Approximate values from a learned model for real and hypothetical materials (not simulated directly).

formula  space group  functional  estimated VBM–CBM gap [eV]
CMgPd<sub>6</sub>  P4/mmm, #123  ML-r²SCAN  0.00
Ce<sub>3</sub>BiO<sub>4</sub>Cl<sub>4</sub>  Pmm2, #25  ML-r2SCAN+U  1.33
NbHSe<sub>2</sub>  P-1, #2  ML-r2SCAN+rVV10  1.09
Rh<sub>4</sub>SnV<sub>3</sub>O<sub>16</sub>  Pmm2, #25  ML-r²SCAN  0.00
Y2Rh5InB2  P4/mbm  ML-r²SCAN  0.00
CuPtAsO6  C2/c  ML-r2SCAN+U  0.19
Au<sub>3</sub>Sb  Pmmn, #59  ML-r²SCAN  0.00
Y<sub>2</sub>W<sub>3</sub>Si<sub>4</sub>  Pnma, #62  ML-r²SCAN  0.00
HgZn3Te4  I-42m  ML-r2SCAN+rVV10  1.15
calcium metaniobate  Pbcn, #60  ML-r²SCAN  4.32
V2W2AlC3  C2/m  ML-r²SCAN  0.00
Mn<sub>3</sub>InF<sub>9</sub>  Cm, #8  ML-r2SCAN+U  2.56